Estimates for ideal, clean interfaces

crystal & method & work of interfacial separation [J/m2] \\
\hline
Ir(111)/SrRuO₃(010) & ML-predicted r2SCAN+rVV10 & 2.58 \\